A fitted model's guesses for possibly hypothetical materials (not calculations):

ML-DFT-r2SCAN run on amorphous 48.3MgO·39.3SiO2·12.4Al2O3 (remark: a learned potential made the glass) finished: estimated band gap including tail states = 4.17 eV
ML-DFT-HSE06 run on amorphous Sr0.51Si0.38Al0.11O0.923N0.341 (remark: a learned potential made the glass) finished: estimated band gap including tail states = 3.63 eV
ML-DFT-HSE06 run on amorphous Ge14Sb15Se71 (remark: a learned potential made the glass) finished: estimated E_gap (excl. tail states) = 2.03 eV
ML-DFT-HSE06 run on amorphous 74.2SiO2·25.8La2O3 (remark: a learned potential made the glass) finished: estimated band gap including tail states = 5.79 eV
ML-DFT-HSE06 run on amorphous Y48Si31Ta21 oxide (remark: a learned potential made the glass) finished: estimated band gap including tail states = 5.23 eV
ML-DFT-HSE06 run on amorphous As55Ti45 oxynitride with 40% N (remark: a learned potential made the glass) finished: estimated band gap including tail states = 2.71 eV
ML-r2SCAN+D3 run on amorphous Ge23Ga9S68 (remark: a learned potential made the glass) finished: estimated E_gap (excl. tail states) = 2.19 eV
ML-DFT-r2SCAN run on amorphous 60Al2O3·24La2O3·16Sc2O3 (remark: a learned potential made the glass) finished: estimated band gap including tail states = 4.15 eV